Ba₂VRuGa₂ (P4̄m2, #115) by ML-DFT-r2SCAN → resistivity–mean free path product along the worst axis 87 ×10⁻¹⁶ Ω m²
MgCuSeS (C2/c, #15) by ML-DFT-r2SCAN → energy of the lowest non-ferromagnetic order relative to the ferromagnetic state -4 meV per magnetic atom
HgZr₂O₅ (Cmcm, #63), (001) slab by ML-DFT-r2SCAN → mean tensile surface stress (τ11 + τ22)/2 0.16 N/m
K₂TiOS₂ (P1̄, #2) by ML-r2SCAN+rVV10 → atomic volume 24.6 Å³/atom
Mn₂BiSi (Pnma, #62) by ML-DFT-r2SCAN → largest atomic magnetic moment 3.70 Bohr magnetons
Sr₂PdGa (R3m, #160) by ML-r2SCAN+rVV10 → Ranganathan–Ostoja-Starzewski anisotropy index 2.74
Ti₄Co₂Zn₅ (P2/m, #10) by ML-DFT-r2SCAN → Poisson's ratio σ 0.299
Zn₃GaH₉ (Cc, #9) by ML-r2SCAN shifted to the HSE06 gap → RI (long-wavelength limit) 1.85
GeC (F-43m) by ML-DFT-r2SCAN → magnetic moment 0.000 μB per atom
ordered Hf₀.₇₅Zr₀.₂₅O₂ (P1, #1), Sc replacing Zr (Sc_Zr) by ML-r2SCAN with HSE06 band edges (remark: further charges may be stable) → transition level ε(0/-1) measured down from the CBM 4.92 eV
Na₃Li₃Ni₄Cl₇F₇ (I4/mmm, #139) by ML-DFT-HSE06 → αe 30.7 Å³ per formula unit
B2ZrTe2 (P63/mmc) by ML-r2SCAN+rVV10 → absorptive part of the interband relative permittivity at 1.5 eV 8.9